Estimates, from a fitted model

Columns: ML-estimated linear thermal expansivity [10⁻⁶ K⁻¹]; ML-estimated Debye temperature [K]; ML-estimated enthalpy of formation from the elements [eV per atom]; ML-estimated average atomic volume [Å³]; ML-estimated bulk modulus B [GPa]
Cs2Ca2SeO6 (space group #193) | 20, 296, -2.23, 17.9, 54
aluminum monoxide | 7.8, 656, -2.82, 12.2, 127
Nd2CdGe1.96Si0.04 | 13, 284, -0.79, 24, 75
Ca2Te3O8 | 16, 272, -1.95, 16.7, 35.5
SrGa2SnS6 | 11, 257, -1.13, 24, 39.6
silver phosphide | 20, 203, 0.03, 17.5, 81
Ba3Al2As4 | 12, 233, -1.11, 30, 41.1
KTa0.71Nb0.29O3 | 7.4, 483, -2.90, 13.0, 159